Learned estimates of DFT results for materials that may not exist (not first-principles results):

[ML-r2SCAN+rVV10] PdGa(110) [P213] deposited on argon(100) [Fm-3m] (remark: this method failed a lab check): work of separation = 0.2 J/m²
[ML-r2SCAN with HSE06 band edges] PtTe on a c-BN(110) substrate (remark: this method failed a lab check): electron barrier = 2.8 eV
[ML-HSE06 hybrid DFT] Ba2SrIrO6 (C2/m): predicted band gap = 1.9 eV
[ML-r2SCAN+U] BaUTiO6 (P21/c): energy of formation = -3.4 eV/atom
[ML-r2SCAN+rVV10] Fr2KRb3Ag2Br8 (Cmcm): hole mass = 3.2 m_e
[ML-r2SCAN meta-GGA] amorphous SiO2/HfO2 stack with an oxide layer whose cations are 75% holmium and 25% phosphorus (remark: a learned potential made the glass; this method failed a lab check; the HfO2 is largely crystalline): threshold shift = -0.32 V
[ML-r2SCAN with HSE06's shift] non-crystalline Si0.51Te0.49 (remark: a learned potential made the glass; this method failed a lab check): predicted Tauc gap = 1.1 eV
[ML-r2SCAN meta-GGA] InIr/a-ZrO2 (remark: a learned potential made the glass; this method failed a lab check): effective work function = 4.1 eV
[ML-r2SCAN+rVV10] 1L-ZrNCl contacted by iridium oxide (110): unrelaxed work of separation = 0.3 J/m²
[ML-r2SCAN meta-GGA] La2Co2O3Te2 (I4/mmm), (105) surface plane: ionization energy = 3.9 eV
[ML-r2SCAN+U] CaFe2O(BO3)2 (R32) (remark: without LO-TO splitting): top optical phonon = 1276 cm-1
[ML-HSE06 hybrid DFT] TaRuSb (F-43m), Si on Sb's site (remark: further charges may be stable): transition level above valence band (0/-1) = 0.0 eV
[ML-r2SCAN meta-GGA] La5CoAl (P-31m): plasma frequency = 2.7 eV
[ML-r2SCAN meta-GGA] Pt6Al5 (P63/mcm), (10-10) surface plane: work function = 4.7 eV
[ML-r2SCAN+rVV10] non-crystalline Te0.71Ag0.22Ge0.07 (remark: a learned potential made the glass): formation energy = 0.1 eV/atom
[an ML model of the study of a defect (r2SCAN+rVV10, against HSE06's band edges)] ordered In0.75Ga0.25Sb (P-43m), hydrogen in an interstitial position (remark: further charges may be stable): defect's formation energy in mid-gap, under the growth that favours it = 1.7 eV